# Predictions of a model fitted to DFT for known or invented materials (not first-principles results)

Sr4La3SiNi19 (space group Pm, #6) by ML-DFT (r2SCAN) → highest plasma frequency 2.3 eV
CIn4S3 (space group Pmmn, #59) by ML-r2SCAN+rVV10 → highest plasma frequency 4.0 eV